Estimates, from a fitted model

For each compound: ML-estimated band gap [eV]; ML-estimated formation energy [eV/atom]
CaSbNO2 2.8 -1.70
Sr2HfIrO6 0.9 -2.77
BiB3S0.2O5.8 3.8 -2.25
Na2SnAl2Te6 1.3 -0.64
TlPS2 2.4 -0.33
Na3Ag4S4 1.8 -0.62
HoCd3P3 1.1 -0.61
AsRb3Se3 2.3 -1.06
Mn2.6Co0.4TeO6 2.6 -1.75
Cs3AgSn3Te8 0.78 -0.61
Zn0.47Mg0.53WO4 4.0 -2.39
SrHg2P2 0.79 -0.52
NaMnV0.3Ge1.7O6 2.3 -2.09
Sr8.007Ge2.043Bi1.5898Y6.3592Se24 1.7 -1.73
Gd5AgO8 4.2 -3.35
K1.96Na0.04SnTeO6 3.5 -1.80